Task: estimate the ML-r²SCAN result for Ba2Ni2Ag (Immm, orthorhombic).
Answer: root-mean-square Fermi velocity 3.85 ×10⁵ m/s

Q: What does ML-r2SCAN+rVV10 with HSE06 band edges give for a substitutional aluminum impurity at the germanium site in GeSiS3 (P2_1/c, monoclinic) (remark: further charges may be stable)?
A: The (0/+1) thermodynamic transition level below the conduction band edge is 1.23 eV.

Task: estimate the ML-r2SCAN + spin-orbit coupling result for CuVMoO5(TeO3) (P21/c).
Answer: spin-splitting coefficient α for conduction electrons 0.0000 eV Å

Q: What does ML-r²SCAN give for Li2PdPbS4 (I-42m, tetragonal) (for T = 300 K)?
A: The C_v-weighted anharmonic phonon linewidth as % of frequency is 3.47.

Task: estimate the ML-r2SCAN+rVV10 shifted to the HSE06 gap result for CsScSnCl6 (P312, trigonal).
Answer: real part of the refractive index at 589 nm with the electric field perpendicular to c 1.86

Task: estimate the ML-r²SCAN result for PdAuGa4 (I41/amd).
Answer: N(E_F) 0.322 per eV per atom

Q: What does ML-r²SCAN give for Ca2MgZn (Amm2, orthorhombic)?
A: The ε_2 at 5 eV excluding the intraband (Drude) term is 2.99.

Task: estimate the ML-r²SCAN result for HfCoZn2 (Cmcm, orthorhombic).
Answer: magnetic moment 0.001 Bohr magnetons per atom